Surrogate-model predictions

ML-predicted HSE06 gives the W_Ga substitutional defect immediately neighbouring Zn on the Ga sublattice in monoclinic Ga2O3 a binding energy (positive if they attract) (Fermi level at the host's own trapped hole's level) of 0.18 eV. surrogate HSE06 gives a niobium atom occupying a hafnium site paired with niobium substituting for hafnium in monoclinic HfO2 (remark: shallow levels aren't counted) a CBM-referenced depth of ε(+1/0) of 1.96 eV. ML-predicted HSE06 gives the Ga-on-Si substitution and Sc on the Ge sublattice on neighbouring sites in zinc-blende SiGe (F-43m) (an ordered alloy) a binding energy (positive if they attract) (Ga_Si(-1) + Sc_Ge(-1) + h⁺ → Ga_Si–Sc_Ge(-1)) of -0.03 eV. surrogate HSE06 predicts that a vacancy on the O site paired with a Cr interstitial in periclase (MgO) has a defect-pair binding energy for v_O(0) + Cr_i(0) → v_O–Cr_i(0) of 1.2 eV. surrogate HSE06 gives a nearest-neighbor pair of Ga on the Al site and Fe substituting for Al in α-Al2O3 (remark: shallow levels aren't counted) a -3/-4 level relative to the VBM of 8.09 eV. ML-estimated HSE06 gives Bi on the C site paired with a C vacancy, q = +1 in 4H-SiC a migration barrier of 5.75 eV. estimated HSE06 gives the As_N-Y_Al pair in 2H-AlN a binding energy (positive if they attract) (between neutral defects) of -0.19 eV. ML-predicted HSE06 gives nitrogen replacing an oxygen atom paired with interstitial chromium in monoclinic ZrO2 an equilibrium binding energy at mid-gap of 1.12 eV.